# Values estimated by a neural network (not simulated directly)

Compound & Space group & Case & Functional & Remark & Result \\
\hline
P-3m1 Ge2As2Te5(0001) on Pmc21 AlInN2(100) [wurtzite (11-20)], fit 2 & - & - & ML-r2SCAN+rVV10 with HSE06 band edges & - & valence offset (film less substrate) 0.94 eV \\
PrClF$_2$ & No. 11 & - & ML-r2SCAN+rVV10 & 4f levels left out & estimated band gap 5.87 eV \\
Ta$_3$Au in contact with gallium nitride (000$\bar{1}$) & - & - & ML-r2SCAN with HSE06 band edges & this method failed a lab check & electron barrier 0.97 eV \\
AuZn on 3C-SiC(001) & - & - & ML-r2SCAN & - & interface energy 1.30 J/m² \\
Pd$_7$P$_4$ & No. 187 & - & ML-r2SCAN & - & estimated band gap 0.00 eV \\
MgNiGe & P4/nmm & - & ML-r2SCAN & - & resistivity at 300 K 16.8 μΩ cm \\
Cs$_2$Ag$_2$SiTe$_4$ & No. 72 & - & ML-r2SCAN+rVV10 & - & hole mass 0.77 m_e \\
interface of Ga$_{0.125}$In$_{0.875}$As with GaSb$_{0.3125}$As$_{0.6875}$, coherently strained to (001)-oriented InP & - & - & ML-HSE06+SOC & this method failed a lab check & electron barrier from the first layer into the second 0.46 eV \\
In2Nb3HS6 & P-3c1 & - & ML-r2SCAN+rVV10 & - & bulk modulus 45.5 GPa \\
Sn(SO$_3$)$_2$ & No. 14 & Cl substitutional on O & ML-r2SCAN with HSE06 band edges & further charges may be stable & transition level above valence band (+1/0) 2.41 eV \\
amorphous BiTiYSiO$_x$ (Bi:Ti:Y:Si = 49:26:19:6) & - & - & ML-r2SCAN & a learned potential made the glass & static dielectric constant 24.2 \\
monolayer WS2 on NbS2 & - & - & ML-r2SCAN+rVV10 & - & unrelaxed work of separation 0.32 J/m² \\